# Output of a DFT surrogate for possibly hypothetical materials (not simulated directly)

ML-DD-RSH-CAM run on AsBePSn in I212121, Sb_{Sn} (remark: further charges may be stable) finished: ε(+/0) − Ev = 1.11 eV
ML-r2SCAN with HSE06 band edges run on Al2C3N6 in R-3c, O_{N} (remark: further charges may be stable) finished: ε(+/0) − Ev = 2.90 eV
ML-DFT-HSE06 run on Am2MoO6 in I41/acd, Mo_{i} (remark: further charges may be stable) finished: ε(+/0) − Ev = 1.79 eV
ML-r2SCAN+rVV10 with HSE06 band edges run on Mg4Te5Zn in R3m, V_{Zn} (remark: further charges may be stable) finished: ε(+/0) − Ev = 0.33 eV